Estimated by a model fitted to DFT

crystal, space group, case, theory, remark, transition level (2+/0) below Ec [eV]
zincblende CdTe, "F-43m, No. 216", defect pair of substitutional arsenic on the cadmium site and substitutional chlorine on the tellurium site, surrogate HSE06, shallow levels aren't counted, 0.74